These calculated values have been blurred a little, so none is exact.

Approximate r2SCAN meta-GGA | substitutional Zn on the Ge site at the GaAs/Ge(001) interface (1.55×10¹⁴ per cm²) | energy relative to the main interface site (in place of Ge, in the interior of Ge) | 0.55 eV
Within the approximate r2SCAN meta-GGA approximation, the energy relative to the main interface site (in place of Ga, in the first atomic layer of GaN) for substitutional Fe on the Ga or In site at the In₀.₂₅Ga₀.₇₅N/GaN(0001) heterointerface (2.85×10¹⁴ per cm²) (remark: a nearly equal site gives another shift) takes the value about 0.1 eV.
Result for Si₀.₅Ge₀.₅ on Ge(001) with a substitutional Bi impurity (Ge or Si site) at the interface (1.55×10¹⁴ per cm²) (remark: the alloy is an ordered stand-in), approximate r2SCAN meta-GGA level, energy relative to the main interface site (in place of Ge, in the interior of Si0.5Ge0.5): 0.0 eV.
For reference, the approximate r2SCAN meta-GGA energy relative to the main interface site (in place of Sb, in the first atomic layer of GaSb) for tellurium substituted for antimony at the interface of InAs grown on GaSb(001) (1.33×10¹⁴ per cm²) is -0.02 eV.
Modelling substitutional In on the Al or Ga site at the Al₀.₅Ga₀.₅As/GaAs(001) heterointerface (1.56×10¹⁴ per cm²) with approximate HSE06 hybrid DFT, one finds that the energy relative to the main interface site (in place of Ga, in the second atomic layer of GaAs) is about 0.0 eV.
The approximate r2SCAN meta-GGA prediction for the energy relative to the main interface site (in place of Ge, in the first atomic layer of Ge) of a substitutional Ga impurity (Ge or Si site) at the Ge-on-Si(111) interface (1.95×10¹⁴ per cm²) is about 0.04 eV.
Density functional theory with approximate HSE06 hybrid DFT puts the energy relative to the main interface site (in place of Si, in the first atomic layer of Si0.75Ge0.25) for Tl in place of Ge or Si at the interface of Si0.75Ge0.25 on Si(001) (1.69×10¹⁴ per cm²) (remark: the alloy is an ordered stand-in) at -0.01 eV.
Approximate HSE06 hybrid DFT | substitutional Si on the Ga or In site at the In₀.₅Ga₀.₅P/GaAs(001) heterointerface (1.56×10¹⁴ per cm²) | energy relative to the main interface site (in place of Ga, in the interior of GaAs) | 0.1 eV
Note on a substitutional Ga impurity (Ge or Si site) at the Ge-on-Si(110) interface (1.59×10¹⁴ per cm²): energy relative to the main interface site (in place of Si, in the fifth atomic layer of Si) with approximate r2SCAN meta-GGA is about 0.45 eV.
The entry for a substitutional Tl impurity (Ge or Si site) at the Ge-on-Si(110) interface (1.59×10¹⁴ per cm²) records the approximate r2SCAN meta-GGA energy relative to the main interface site (in place of Si, in the interior of Si) as about 0.3 eV.
The approximate r2SCAN meta-GGA number for the energy relative to the main interface site (in place of Ge, in the second atomic layer of Si0.5Ge0.5) of Pb in place of Ge or Si at the interface of Si0.5Ge0.5 on Si(001) (1.69×10¹⁴ per cm²) (remark: the alloy is an ordered stand-in) is about -0.01 eV.
The short answer is that the approximate r2SCAN meta-GGA energy relative to the main interface site (in place of Si, in the third atomic layer of Si) for a substitutional Be impurity (Ge or Si site) at the Ge-on-Si(110) interface (1.59×10¹⁴ per cm²) is about 1.0 eV.
In the approximate r2SCAN meta-GGA description of Li_i at the GaAs/Ge(110) heterointerface (1.46×10¹⁴ per cm²), the energy relative to the main interface site (as an interstitial, in the interior of GaAs) is 0.08 eV.
For Ga in place of Ge or Si at the interface of Si0.5Ge0.5 on Ge(001) (1.55×10¹⁴ per cm²) (remark: the alloy is an ordered stand-in), the energy relative to the main interface site (in place of Ge, in the third atomic layer of Ge) expected from approximate HSE06 hybrid DFT is -0.03 eV.
Next is Cu_i at the Si₀.₅Ge₀.₅/Ge(001) heterointerface (1.55×10¹⁴ per cm²) (remark: another sort of site lies lower; the alloy is an ordered stand-in), where approximate r2SCAN meta-GGA puts the energy relative to the main interface site (in place of Ge, in the interior of Ge) at -0.20 eV.
The approximate r2SCAN meta-GGA value of the energy relative to the main interface site (in place of Si, in the interior of Si) for Se in place of Ge or Si at the interface of Ge on Si(111) (1.95×10¹⁴ per cm²) is about 0.0 eV.
In this work, the energy relative to the main interface site (in place of Ge, in the interior of Ge) for substitutional Si on the Ge site at the GaAs/Ge(110) interface (1.46×10¹⁴ per cm²) at the approximate r2SCAN meta-GGA level is 0.0 eV.
The table lists the approximate r2SCAN meta-GGA energy relative to the main interface site (in place of Ge, in the interior of Si0.75Ge0.25) for Te in place of Ge or Si at the interface of Si0.75Ge0.25 on Si(110) (1.19×10¹⁴ per cm²) (remark: the alloy is an ordered stand-in) as -0.1 eV.
